## (113) Ti2MnRh3 surface (space group P4/mmm)
ML-r2SCAN results
vacuum work function: 4.06 eV

## a-Ge–As–Te–Se (20 at.% Ge, 17 at.% As, 7 at.% Te and 56 at.% Se)
ML-r²SCAN+rVV10 results
remark: a learned potential made the glass
E: 15.9 GPa

## Au(001) on GeO2(101) (rutile structure)
ML-r²SCAN+rVV10 results
remark: this method failed a lab check
work of separation W_sep: 0.93 J/m^2

## LaY2Co (space group Cm)
ML-r2SCAN results
B0: 37.7 GPa

## a-Al-Hf-In-O-N (cation ratio Al:Hf:In = 70:17:13, N/(N+O) = 0.46)
ML-r2SCAN results
remark: a learned potential made the glass
static dielectric constant: 13.0

## Ba3Au5 (space group Fdd2)
ML-r2SCAN results
plasma frequency: 2.50 eV

## Mg3Zn9Ni8O20 (space group Immm), for T = 300 K
ML-r²SCAN+U results
lattice contribution to thermal conductivity in the isotopically pure limit: 14.1 W m-1 K-1

## YPtZn2 (space group Cmcm), (021) surface
ML-r2SCAN results
specific surface energy: 1.30 J/m^2

## amorphous Sb16Te50S34
ML-r²SCAN+rVV10 results
remark: a learned potential made the glass
density: 4.90 g cm⁻³

## SmRhSe3 (space group Pnma), (011) surface, from the bulk band edges
ML-HSE06 results
remark: 4f levels left out
IP: 5.32 eV

## In0.5Al0.125Ga0.375As/Al0.5Ga0.5As0.625Sb0.375 on GaAs(001)
ML-HSE06+SOC results
remark: this method failed a lab check
conduction band discontinuity ΔEc (positive if higher in Al0.5Ga0.5As0.625Sb0.375): 0.57 eV

## Fe5In2 (space group C2/m)
ML-r2SCAN results
B0: 121 GPa

## Al3CaO6 (space group P1)
ML-r²SCAN+U results
E_f: -3.14 eV per atom

## a-TiZrBiInOx (Ti:Zr:Bi:In = 47:29:18:6)
ML-r2SCAN results
remark: a learned potential made the glass
static dielectric constant: 27.1

## RaMn2Ge2O7 (space group C2/c), (31-1) surface, from the bulk band edges
ML-HSE06 results
IP: 5.91 eV

## YCu5/N-terminated diamond(001) interface
ML-r²SCAN with HSE06 band edges results
remark: this method failed a lab check
Schottky barrier to the conduction band: 3.45 eV

## Mn2BiTe (space group P4/nmm)
ML-r2SCAN results
remark: without LO-TO splitting
ω_max(Γ): 212 cm^-1

## LiNdS2 (space group P21/c)
ML-r²SCAN+rVV10 results
valence-band hole effective mass: 0.70 m₀

## a-Hf-B-O-N (cation ratio Hf:B = 91:9, N/(N+O) = 0.45)
ML-r²SCAN+rVV10 results
remark: a learned potential made the glass
E: 161 GPa

## YZn(110) [Pm-3m] with a Cu2WS4(001) [I-42m] overlayer
ML-r²SCAN+rVV10 results
remark: this method failed a lab check
work of separation W_sep: 1.49 J/m^2

## SrCaGd4Zn6 (space group I4mm)
ML-r2SCAN results
predicted energy band gap: 0.00 eV

## a-Ge–Te–Se (47 at.% Ge, 29 at.% Te and 24 at.% Se)
ML-r2SCAN results
remark: a learned potential made the glass
static dielectric constant: 26.2

## B6As(10-11) [R-3m] with a Ti3InN(100) [Pm-3m] overlayer
ML-r²SCAN+rVV10 results
remark: this method failed a lab check
work of separation W_sep: 3.40 J/m^2

## RbPbNb3MoO12 (space group Cm), neutral Rb vacancy, Rb-rich
ML-r2SCAN results
formation energy E_f: 4.78 eV

## LaPd5/InAlAs2(001) interface
ML-r2SCAN results
specific interface energy γi: -0.13 J/m^2

## Mg3WN4 (space group Pmn21), neutral Mg vacancy, Mg-rich
ML-r2SCAN results
formation energy E_f: 7.06 eV

## HfCoIn5 (space group P4/mmm)
ML-r2SCAN results
E_f: -0.07 eV per atom

## a-Si–As–Te–Se (26 at.% Si, 21 at.% As, 12 at.% Te and 41 at.% Se)
ML-r²SCAN+D3 results
remark: a learned potential made the glass
energy of formation (E_form): -0.17 eV per atom

## MoIr3/InGaAs2(110) interface
ML-r²SCAN with HSE06 band edges results
remark: this method failed a lab check
Schottky barrier to the conduction band: -0.21 eV

## TiW2Fe (space group Fm-3m), (221) surface
ML-r2SCAN results
specific surface energy: 2.80 J/m^2

## a-Ge–Te–S (3 at.% Ge, 11 at.% Te and 86 at.% S)
ML-r²SCAN+rVV10 results
remark: a learned potential made the glass
density: 2.57 g cm⁻³

## (103) MnAlSi surface (space group I4mm)
ML-r²SCAN+rVV10 results
IP: 4.54 eV